# Machine-learning estimates for known or invented materials (not calculations)

## Pr3GeO5(PO4) (P21/c), (11-1) surface
ML-r²SCAN+U+rVV10 results
remark: 4f levels left out
IP: 6.4 eV

## SnTa₈Ti (No. 160)
ML-r²SCAN results
formation energy from the elements: 0.0 eV atom⁻¹

## Rb3SbSe4 (Pnma)
ML-r²SCAN+rVV10 results
remark: without LO-TO splitting
maximum zone-center phonon frequency (no LO-TO splitting): 262 cm^-1

## Ni₅Au₄Mg (No. 123)
ML-r²SCAN results
estimated E_gap: 0.0 eV

## Fm-3m Fe3Si(110) on Fm-3m CaS(100)
ML-r²SCAN+rVV10 with HSE06 band edges results
remark: this method failed a lab check
Ec − EF at the interface: 0.8 eV

## Pb₂SnLu₄O₁₂ (No. 8)
ML-HSE06 results
estimated E_gap: 2.7 eV

## GaMgSrGeN (No. 11), 300 K
ML-r²SCAN results
isotopically pure lattice thermal conductivity: 5 W m-1 K-1

## Pt2CuAl (P4/nmm), (001) surface
an ML model of the study of adsorption in HSE06 (starting from r²SCAN's structures) results
ΔE_ads(CO) at the HSE06 level: -1.0 eV

## Bi6SiTe10 (R-3m), neutral Si vacancy, Si-rich
ML-r²SCAN results
defect formation enthalpy ΔHf: 0.0 eV

## Ni4GaIn (Cmcm)
ML-r²SCAN results
shear modulus G: 60 GPa

## cubic Ag₂O(100) grown on tetragonal SnO₂(100)
ML-r²SCAN+rVV10 with HSE06 band edges results
valence-band offset (Ag₂O minus SnO₂): 1.7 eV

## PdNiMoV (No. 47)
ML-r²SCAN results
plasma energy ħω_p: 5.2 eV

## 1L-MoSi₂N₄ in contact with PdBi₂
ML-r²SCAN+rVV10 results
unrelaxed work of separation W_sep: 0.3 J m-2

## GaRh₃Y₂ (10-14) surface (No. 166)
ML-r²SCAN results
workfunction: 3.5 eV

## Ru2HfAl (Fm-3m), (110) surface
ML-RPBE results
energy of adsorption of NH₂ (GGA-RPBE): -0.7 eV

## SnBa₂O₄ (No. 64)
ML-r²SCAN results
electron effective mass m*: 0.4 m₀

## Mg4Ti8AlGa3 (C2/m)
ML-r²SCAN results
ρ(300 K): 94 μΩ-cm

## As₃Au (321) surface (No. 223)
ML-r²SCAN results
specific surface energy: 0.3 J m-2

## TaOF3 (Cmcm)
ML-r²SCAN and r²SCAN+rVV10 results
static dielectric constant: 27

## Hg₂PbF₆ (No. 150)
ML-r²SCAN results
formation energy from the elements: -1.9 eV atom⁻¹

## amorphous SiO₂-Al₂O₃-Y₂O₃ (molar ratio 88.3:6.7:5)
ML-r²SCAN results
remark: a learned potential made the glass
estimated band gap Eg including band-tail states: 4.9 eV

## NbBa₂₄Si₇S₄₀ (No. 119)
ML-r²SCAN results
shear modulus G: 23 GPa

## Fe(110) on HfO2(101) (tetragonal zirconia structure)
ML-r²SCAN+rVV10 results
remark: this method failed a lab check
interfacial cleavage energy: 1.7 J m-2

## Nb₃Te/H-terminated diamond(100)
ML-r²SCAN results
interfacial energy σ: 1.3 J m-2

## hexagonal Nd(0001)/orthorhombic Gd₃NbO₇(010) stack
ML-r²SCAN+rVV10 with HSE06 band edges results
remark: this method failed a lab check; 4f levels left out
Ec − EF at the interface: 0.6 eV

## Al₃Rh₂Co (100) surface (No. 123)
ML-r²SCAN results
workfunction: 4.1 eV

## Br in the Al matrix (T = 700 K)
ML-r²SCAN results
Gibbs free energy of grain boundary segregation: -1.6 eV

## Ti₃GaO₄ (No. 221)
ML-r²SCAN results
ρ(300 K): 58 μΩ-cm

## NbVSbAsO10 (C2/c)
ML-r²SCAN results
electronic dielectric constant: 4.5

## Cr(110) coating on SiC(11−20) (4H structure)
ML-r²SCAN+rVV10 results
remark: this method failed a lab check
interfacial cleavage energy: 3.7 J m-2

## Nb₁₅Ba₂₄SbO₆₄ (No. 160)
ML-r²SCAN results
electron effective mass m*: 4 m₀

## NaCl-type TbAs(100) on an orthorhombic PdSe₂(001) substrate
ML-r²SCAN+rVV10 results
remark: this method failed a lab check
work of separation (WoS): 0.6 J m-2